Output of a DFT surrogate for real and hypothetical materials (not calculations)

Crystal	Symmetry	Theory	Imaginary part of the interband dielectric function at 5 eV
SrGaNi<sub>4</sub>Al<sub>2</sub>	#187	ML-r²SCAN	5.2